# Output of a DFT surrogate for materials that may not exist (not first-principles results)

an Al$_{x}$Ga$_{1-x}$As (x = 0.875)/Al$_{x}$Ga$_{1-x}$P (x = 0.1875) heterostructure grown on GaAs(001) was studied in ML-HSE06 with spin–orbit coupling (remark: this method failed a lab check), where its valence band step from Al$_{0.1875}$Ga$_{0.8125}$P to Al$_{0.875}$Ga$_{0.125}$As equals -0.10 eV.

Within ML-HSE06 with spin–orbit coupling, an In$_{0.5}$Al$_{0.5}$As$_{0.5}$Sb$_{0.5}$/In$_{0.9375}$Al$_{0.0625}$As$_{0.4375}$Sb$_{0.5625}$ heterostructure grown on InAs(001) (remark: this method failed a lab check) is found to have a valence band step from In$_{0.9375}$Al$_{0.0625}$As$_{0.4375}$Sb$_{0.5625}$ to In$_{0.5}$Al$_{0.5}$As$_{0.5}$Sb$_{0.5}$ of -0.40 eV.

an AlN/In$_{x}$Ga$_{1-x}$N (x = 0.125) heterostructure grown on Al$_{0.625}$Ga$_{0.375}$N(0001) was studied in ML-HSE06 with spin–orbit coupling (remark: this method failed a lab check), where its valence band step from In$_{0.125}$Ga$_{0.875}$N to AlN equals -0.92 eV.

Within ML-HSE06 with spin–orbit coupling, an Al$_{0.5}$Ga$_{0.5}$As$_{0.875}$Sb$_{0.125}$/Si$_{1-x}$Ge$_{x}$ (x = 0.59375) heterostructure grown on GaAs(001) (remark: this method failed a lab check) is found to have a valence band step from Si$_{0.40625}$Ge$_{0.59375}$ to Al$_{0.5}$Ga$_{0.5}$As$_{0.875}$Sb$_{0.125}$ of -0.32 eV.

an In$_{0.8125}$Al$_{0.125}$Ga$_{0.0625}$As/In$_{x}$Al$_{1-x}$As (x = 0.9375) heterostructure grown on CdTe(110) was studied in ML-HSE06 with spin–orbit coupling (remark: this method failed a lab check), where its valence band step from In$_{0.9375}$Al$_{0.0625}$As to In$_{0.8125}$Al$_{0.125}$Ga$_{0.0625}$As equals 0.01 eV.

Within ML-HSE06 with spin–orbit coupling, a Zn$_{x}$Cd$_{1-x}$Te (x = 0.1875)/Cd$_{0.375}$Mg$_{0.625}$S$_{0.375}$Te$_{0.625}$ heterostructure grown on CdTe(001) (remark: this method failed a lab check) is found to have a valence band step from Cd$_{0.375}$Mg$_{0.625}$S$_{0.375}$Te$_{0.625}$ to Zn$_{0.1875}$Cd$_{0.8125}$Te of 0.43 eV.

Within ML-HSE06 with spin–orbit coupling, a Hg$_{x}$Zn$_{1-x}$Se (x = 0.125)/AlP heterostructure grown on Ge(110) (remark: this method failed a lab check) is found to have a valence band step from AlP to Hg$_{0.125}$Zn$_{0.875}$Se of 0.07 eV.

a Hg$_{x}$Cd$_{1-x}$Te (x = 0.3125)/Hg$_{x}$Cd$_{1-x}$Te (x = 0.6875) heterostructure grown on Zn$_{0.0625}$Mg$_{0.9375}$Te(001) was studied in ML-HSE06 with spin–orbit coupling (remark: this method failed a lab check), where its valence band step from Hg$_{0.6875}$Cd$_{0.3125}$Te to Hg$_{0.3125}$Cd$_{0.6875}$Te equals -0.16 eV.

an In$_{0.25}$Ga$_{0.75}$As$_{0.0625}$P$_{0.9375}$/AlAs heterostructure grown on GaAs$_{0.25}$P$_{0.75}$(001) was studied in ML-HSE06 with spin–orbit coupling (remark: this method failed a lab check), where its valence band step from AlAs to In$_{0.25}$Ga$_{0.75}$As$_{0.0625}$P$_{0.9375}$ equals 0.05 eV.

Within ML-HSE06 with spin–orbit coupling, CdS0.25Se0.4375Te0.3125/In0.875Ga0.125P on In0.8125Al0.1875As(001) (remark: this method failed a lab check) is found to have a valence band step from In$_{0.875}$Ga$_{0.125}$P to CdS$_{0.25}$Se$_{0.4375}$Te$_{0.3125}$ of -0.08 eV.

Within ML-HSE06 with spin–orbit coupling, an In$_{x}$Ga$_{1-x}$As (x = 0.4375)/Al$_{x}$Ga$_{1-x}$Sb (x = 0.6875) heterostructure grown on InP(001) (remark: this method failed a lab check) is found to have a valence band step from Al$_{0.6875}$Ga$_{0.3125}$Sb to In$_{0.4375}$Ga$_{0.5625}$As of -0.55 eV.

an In$_{0.625}$Al$_{0.375}$As$_{0.375}$P$_{0.625}$/In$_{0.0625}$Al$_{0.9375}$As$_{0.4375}$P$_{0.5625}$ heterostructure grown on In$_{0.875}$Al$_{0.125}$P(001) was studied in ML-HSE06 with spin–orbit coupling (remark: this method failed a lab check), where its valence band step from In$_{0.0625}$Al$_{0.9375}$As$_{0.4375}$P$_{0.5625}$ to In$_{0.625}$Al$_{0.375}$As$_{0.375}$P$_{0.625}$ equals 0.08 eV.

Within ML-HSE06 with spin–orbit coupling, GaAs0.3125Sb0.6875/InAs0.9375Sb0.0625 on Al0.625Ga0.375Sb(001) (remark: this method failed a lab check) is found to have a valence band step from InAs$_{0.9375}$Sb$_{0.0625}$ to GaAs$_{0.3125}$Sb$_{0.6875}$ of 0.45 eV.

Within ML-HSE06 with spin–orbit coupling, a Si$_{1-x}$Ge$_{x}$ (x = 0.125)/Si$_{1-x}$Ge$_{x}$ (x = 0.3125) heterostructure grown on Si(001) (remark: this method failed a lab check) is found to have a valence band step from Si$_{0.6875}$Ge$_{0.3125}$ to Si$_{0.875}$Ge$_{0.125}$ of -0.20 eV.

Within ML-HSE06 with spin–orbit coupling, Ge/In0.1875Ga0.8125As0.3125P0.6875 on Ga0.25Al0.75P(001) (remark: this method failed a lab check) is found to have a valence band step from In$_{0.1875}$Ga$_{0.8125}$As$_{0.3125}$P$_{0.6875}$ to Ge of 0.96 eV.

Within ML-HSE06 with spin–orbit coupling, a Cd$_{x}$Mg$_{1-x}$S (x = 0.25)/In$_{0.4375}$Al$_{0.5}$Ga$_{0.0625}$P heterostructure grown on InP(001) (remark: this method failed a lab check) is found to have a valence band step from In$_{0.4375}$Al$_{0.5}$Ga$_{0.0625}$P to Cd$_{0.25}$Mg$_{0.75}$S of -1.46 eV.

a Mg$_{x}$Cd$_{1-x}$S (x = 0.3125)/InP heterostructure grown on InP(001) was studied in ML-HSE06 with spin–orbit coupling (remark: this method failed a lab check), where its valence band step from InP to Mg$_{0.3125}$Cd$_{0.6875}$S equals -1.12 eV.

Within ML-HSE06 with spin–orbit coupling, an In$_{x}$Al$_{1-x}$As (x = 0.0625)/GaAs$_{1-x}$Sb$_{x}$ (x = 0.5) heterostructure grown on Ge(110) (remark: this method failed a lab check) is found to have a valence band step from GaAs$_{0.5}$Sb$_{0.5}$ to In$_{0.0625}$Al$_{0.9375}$As of -1.17 eV.

Within ML-HSE06 with spin–orbit coupling, a ZnSe$_{1-x}$Te$_{x}$ (x = 0.3125)/ZnS$_{1-x}$Se$_{x}$ (x = 0.5) heterostructure grown on GaAs(110) (remark: this method failed a lab check) is found to have a valence band step from ZnS$_{0.5}$Se$_{0.5}$ to ZnSe$_{0.6875}$Te$_{0.3125}$ of 0.78 eV.

Within ML-HSE06 with spin–orbit coupling, a Si/Si$_{1-x}$Ge$_{x}$ (x = 0.28125) heterostructure grown on Si$_{0.5}$Ge$_{0.5}$(001) (remark: this method failed a lab check) is found to have a valence band step from Si$_{0.71875}$Ge$_{0.28125}$ to Si of -0.13 eV.

Within ML-HSE06 with spin–orbit coupling, Zn0.5625Cd0.4375Se/In0.3125Al0.6875As on InP(001) (remark: this method failed a lab check) is found to have a valence band step from In$_{0.3125}$Al$_{0.6875}$As to Zn$_{0.5625}$Cd$_{0.4375}$Se of -0.60 eV.

Within ML-HSE06 with spin–orbit coupling, an In$_{x}$Ga$_{1-x}$As (x = 0.5625)/In$_{0.25}$Al$_{0.5}$Ga$_{0.25}$P heterostructure grown on InP(001) (remark: this method failed a lab check) is found to have a valence band step from In$_{0.25}$Al$_{0.5}$Ga$_{0.25}$P to In$_{0.5625}$Ga$_{0.4375}$As of 0.42 eV.

Within ML-HSE06 with spin–orbit coupling, a GaAs$_{1-x}$P$_{x}$ (x = 0.75)/Zn$_{x}$Cd$_{1-x}$S (x = 0.6875) heterostructure grown on GaAs(001) (remark: this method failed a lab check) is found to have a valence band step from Zn$_{0.6875}$Cd$_{0.3125}$S to GaAs$_{0.25}$P$_{0.75}$ of 1.18 eV.

Within ML-HSE06 with spin–orbit coupling, an InAs/In$_{0.5}$Al$_{0.5}$As$_{0.5}$Sb$_{0.5}$ heterostructure grown on Al$_{0.0625}$Ga$_{0.9375}$Sb(001) (remark: this method failed a lab check) is found to have a valence band step from In$_{0.5}$Al$_{0.5}$As$_{0.5}$Sb$_{0.5}$ to InAs of -0.12 eV.

Within ML-HSE06 with spin–orbit coupling, a Zn$_{x}$Cd$_{1-x}$Se (x = 0.6875)/ZnS$_{1-x}$Te$_{x}$ (x = 0.375) heterostructure grown on Zn$_{0.875}$Cd$_{0.125}$Se(001) (remark: this method failed a lab check) is found to have a valence band step from ZnS$_{0.625}$Te$_{0.375}$ to Zn$_{0.6875}$Cd$_{0.3125}$Se of -0.39 eV.

Within ML-HSE06 with spin–orbit coupling, an InP/AlP$_{1-x}$Sb$_{x}$ (x = 0.75) heterostructure grown on GaSb(001) (remark: this method failed a lab check) is found to have a valence band step from AlP$_{0.25}$Sb$_{0.75}$ to InP of -0.36 eV.

a Hg$_{0.125}$Cd$_{0.3125}$Mg$_{0.5625}$S$_{0.75}$Te$_{0.25}$/GaAs$_{1-x}$P$_{x}$ (x = 0.625) heterostructure grown on GaAs(001) was studied in ML-HSE06 with spin–orbit coupling (remark: this method failed a lab check), where its valence band step from GaAs$_{0.375}$P$_{0.625}$ to Hg$_{0.125}$Cd$_{0.3125}$Mg$_{0.5625}$S$_{0.75}$Te$_{0.25}$ equals -0.62 eV.

Zn0.4375Cd0.5625Se/In0.5Al0.5As on InP(110) was studied in ML-HSE06 with spin–orbit coupling (remark: this method failed a lab check), where its valence band step from In$_{0.5}$Al$_{0.5}$As to Zn$_{0.4375}$Cd$_{0.5625}$Se equals -0.65 eV.

an In$_{0.5}$Al$_{0.0625}$Ga$_{0.4375}$As/ZnS$_{1-x}$Se$_{x}$ (x = 0.75) heterostructure grown on GaAs(110) was studied in ML-HSE06 with spin–orbit coupling (remark: this method failed a lab check), where its valence band step from ZnS$_{0.25}$Se$_{0.75}$ to In$_{0.5}$Al$_{0.0625}$Ga$_{0.4375}$As equals 1.24 eV.

Within ML-HSE06 with spin–orbit coupling, a Ge/In$_{0.0625}$Al$_{0.9375}$As$_{0.1875}$P$_{0.8125}$ heterostructure grown on Si$_{0.84}$Ge$_{0.16}$(001) (remark: this method failed a lab check) is found to have a valence band step from In$_{0.0625}$Al$_{0.9375}$As$_{0.1875}$P$_{0.8125}$ to Ge of 1.61 eV.

Within ML-HSE06 with spin–orbit coupling, an Al$_{x}$Ga$_{1-x}$N (x = 0.625)/In$_{0.1875}$Al$_{0.5}$Ga$_{0.3125}$N heterostructure grown on AlN(0001) (remark: this method failed a lab check) is found to have a valence band step from In$_{0.1875}$Al$_{0.5}$Ga$_{0.3125}$N to Al$_{0.625}$Ga$_{0.375}$N of -0.49 eV.

Within ML-HSE06 with spin–orbit coupling, a ZnTe/Hg$_{0.5}$Zn$_{0.25}$Mg$_{0.25}$Se heterostructure grown on MgS$_{0.3125}$Te$_{0.6875}$(110) (remark: this method failed a lab check) is found to have a valence band step from Hg$_{0.5}$Zn$_{0.25}$Mg$_{0.25}$Se to ZnTe of 0.57 eV.